hafnium tin oxide (HfSn3O8) (P2_1), (1 0 2) slab by ML-r²SCAN -> ionization potential 7.3 eV
potassium rhodium telluride (K2Rh3Te6) (C2/m) by ML-r²SCAN -> resistivity at 300 K 223 μΩ cm
scandium indium oxide (Sc4In2O9) (Pna2_1) by ML-r2SCAN+rVV10 -> hole mass 7 m_e
As12Ge8La9Sb (Fmm2) by ML-r2SCAN+rVV10 -> shear modulus 40 GPa
(1 0 0) orthorhombic perovskite calcium iridate surface by ML-r²SCAN -> surface energy 1.4 J/m²
scandium magnesium nitride (ScMg7N2) (P-3m1) by ML-r²SCAN -> estimated band gap 0.0 eV
cubic LaCd(100)/orthorhombic InGaN2(010) [wurtzite (10-10)] interface by ML-r2SCAN+rVV10 with HSE06 band edges (remark: this method failed a lab check) -> electron barrier 0.0 eV
Ti (P63/mmc), dilute Cr solute by ML-r²SCAN -> heat of solution from its element 0.6 eV